Estimates, from a fitted model

Columns: ML-estimated highest phonon frequency [cm^-1]; ML-estimated atomic volume [Å³/atom]
H₁₀RhSi₄, 2396 12.8
F₂Se, 594 17.3
Se0.7Te0.3O2, 851 14.8
F₁₂Rh₂Zn₃, 619 12.0
Ba₀.₇₈Sr₀.₂₂MoO₄, 900 16.1
La₂O₄Zn, 608 15.0
Fe₀.₉O₄Zn₂.₁, 658 10.7
Er6TiFe4O17, 720 11.7